| Formula | Theory | Remark | Predicted optical band gap Eg from the Tauc plot [eV] |
|---|---|---|---|
| glassy Zr0.81Al0.19O1.362N0.362 | ML-r2SCAN with HSE06's shift | a learned potential made the glass; this method failed a lab check | 3.72 |
| amorphous Ti87La10Zr3 oxide | ML-r2SCAN with HSE06's shift | a learned potential made the glass; this method failed a lab check | 4.08 |
| glassy Ge39Si12Te49 | ML-r2SCAN with HSE06's shift | a learned potential made the glass; this method failed a lab check | 0.53 |
| glassy 25.7In2O3–50HfO2–13.2Nb2O5–11.1SiO2 (mol%) | ML-r2SCAN with HSE06's shift | a learned potential made the glass; this method failed a lab check | 4.17 |
| glassy 56Ta2O5–21Sc2O3–18Ga2O3–5La2O3 (mol%) | ML-r2SCAN with HSE06's shift | a learned potential made the glass; this method failed a lab check | 4.87 |
| amorphous Hf64Co28C8 oxide | ML-r2SCAN with HSE06's shift | a learned potential made the glass; this method failed a lab check | 4.43 |
| amorphous B46Al22Co17Ge15 oxide | ML-r2SCAN with HSE06's shift | a learned potential made the glass; this method failed a lab check | 5.05 |
| glassy 24.2Ta2O5–39.8HfO2–36ZrO2 (mol%) | ML-r2SCAN with HSE06's shift | a learned potential made the glass; this method failed a lab check | 4.85 |
| amorphous Al67Sb30Zr3 oxide | ML-r2SCAN with HSE06's shift | a learned potential made the glass; this method failed a lab check | 3.96 |
| glassy Sr0.58Si0.42O0.568N0.568 | ML-r2SCAN with HSE06's shift | a learned potential made the glass; this method failed a lab check | 3.48 |
| glassy 60Ta2O5–27.2SiO2–12.8TiO2 (mol%) | ML-r2SCAN with HSE06's shift | a learned potential made the glass; this method failed a lab check | 4.64 |
| amorphous Hf50Nb37Zr13 oxide | ML-r2SCAN with HSE06's shift | a learned potential made the glass; this method failed a lab check | 4.35 |
| glassy Si35Se45Te20 | ML-r2SCAN with HSE06's shift | a learned potential made the glass; this method failed a lab check | 1.92 |
| glassy 42.9P2O5–44.3HfO2–12.9SiO2 (mol%) | ML-r2SCAN with HSE06's shift | a learned potential made the glass; this method failed a lab check | 6.53 |
| amorphous Ti80Se20 oxide | ML-r2SCAN with HSE06's shift | a learned potential made the glass; this method failed a lab check | 3.93 |
| glassy 52SiO2–48TiO2 (mol%) | ML-r2SCAN with HSE06's shift | a learned potential made the glass; this method failed a lab check | 4.55 |